Estimated by a model fitted to DFT

monoclinic BiO<sub>2</sub>(100)/orthorhombic CdP<sub>2</sub>(110) stack by ML-predicted r2SCAN+rVV10 -> separation work 1.06 J/m²
hexagonal MnTe(10-10)/monoclinic YTaO<sub>4</sub>(010) stack by ML-predicted r2SCAN+rVV10 -> separation work 0.32 J/m²